crystal; symmetry; case; method; remark; defect's formation energy in mid-gap, under the growth that favours it [eV]
Ga₄SiO₈; C2/m; hydrogen interstitial defect; an ML model of the study of a defect (r2SCAN, against HSE06's band edges); further charges may be stable; 0.26